## CaCo2Se8V2 (P21/c)
ML-r2SCAN+U results
remark: without LO-TO splitting
highest-frequency Γ mode without LO–TO splitting: 366 1/cm

## non-crystalline Hf0.87La0.13O1.156N0.519
ML-r2SCAN+rVV10 results
remark: a learned potential made the glass
material density: 9.3 g/cm3

## AlCu7 (Pm)
ML-r2SCAN results
estimated band gap: 0.0 eV

## AgAs2In3MgSe5Zr (P3), migration of the Ag vacancy, ion charge: 2, path: the easiest
ML-r2SCAN on a learned potential's paths results
migration energy: 0.8 eV

## P63/mmc NbSe2 (0001)/Cmcm Hf3AlN (001) junction
ML-r2SCAN+rVV10 results
remark: this method failed a lab check
work of interfacial separation: 2.3 J/m^2

## SbTi(100) surface (Pm-3m)
ML-RPBE results
C adsorption energy (RPBE): 1.8 eV

## AlGdPd(21-30) surface (P-62m)
ML-r2SCAN results
surface energy: 1.4 J/m^2

## BFeTa4(102) surface (P4/mcc)
ML-r2SCAN results
workfunction: 4.1 eV

## GaInLaY (F-43m)
ML-r2SCAN results
E_form: -0.6 eV/atom

## InAs/ZnSe0.125Te0.875 heterostructure, strained to GaP (001)
ML-HSE06 + SOC results
remark: this method failed a lab check
VBO (InAs relative to ZnSe0.125Te0.875): 0.1 eV

## P4mm PbTiO3 (100)/R-3m LiRhO2 (10-14) interface
ML-r2SCAN+rVV10 with HSE06 band edges results
VBO (PbTiO3 relative to LiRhO2): -0.6 eV

## 4H-SiC (000-1) with a Mg2Y overlayer
ML-r2SCAN with HSE06 band edges results
remark: this method failed a lab check
n-type Schottky barrier height: 1.7 eV

## SnP4OsPt2 (P1)
ML-GW (G₀W₀@r2SCAN) results
estimated band gap: 0.5 eV

## bilayer AuGaS3
ML-r2SCAN+rVV10 results
remark: this method failed a lab check
interlayer separation energy: 0.27 J/m^2

## ordered Rb0.5CsNa0.5Mg3SnO6 (Cmcm)
ML-r2SCAN+rVV10 results
E_form: -2.4 eV/atom

## O4Rh2Zn (Fd-3m), Li replacing Zn (Li_Zn), in the growth limit that most favours this defect
ML-r2SCAN with HSE06 band edges results
remark: further charges may be stable
formation energy ΔE_f with the Fermi level at the center of the bandgap: -0.2 eV